| crystal | space group | method | formation energy [eV per atom] |
|---|---|---|---|
| trigonal AgZnAl | No. 156 | ML-r²SCAN | 0.02 |
| tetragonal Nb7Mo | No. 115 | ML-r²SCAN | -0.02 |
| PbSi3O8 | P2/m | ML-r²SCAN | -2.36 |
| In3Pt8Ag | R3m | ML-r²SCAN | -0.39 |
| GdTiSbO6 | P312 | ML-r2SCAN+U | -2.88 |
| Au7Ni3As3S5 | Pmm2 | ML-r²SCAN | -0.14 |
| ScNbO3 | R-3m | ML-r²SCAN | -3.13 |
| triclinic Ti4Te3S | No. 2 | ML-r²SCAN | -1.03 |
| Sr3Al2IrO9 | C2 | ML-r2SCAN+U | -2.72 |
| monoclinic ZrAl11Ga | No. 12 | ML-r²SCAN | -0.06 |
| orthorhombic MgTaPt2 | No. 25 | ML-r²SCAN | -0.77 |
| triclinic Mo18H15BrF3NO | No. 1 | ML-r2SCAN+rVV10 | -0.36 |